Q: What does ML-DFT-r2SCAN give for Ir8SiSb2 (C2/m, no. 12)?
A: The plasma frequency along the direction where it is highest is 2.9 eV.

Task: estimate the ML-DFT-r2SCAN result for Zr16Mg3Pd4Si (R3m, no. 160).
Answer: plasma frequency along the direction where it is highest 2.0 eV